Surrogate-model predictions

1. Sc2O3, interstitial Cl atom with charge +3, bixbyite: ML-predicted r2SCAN rate-limiting migration barrier 1.88 eV
2. BAs in F-43m, vacancy-mediated molybdenum diffusion, zinc-blende, on B's site, paired with a vacancy of B, charge 0: ML-predicted r2SCAN migration barrier 3.88 eV